Surrogate-model predictions for materials that may not exist (not first-principles results):

| Formula | Method | Remark | n-type Schottky barrier height [eV] |
|---|---|---|---|
| MoIr on InGaAs2(001) | ML-r²SCAN with HSE06 band edges | this method failed a lab check | -0.02 |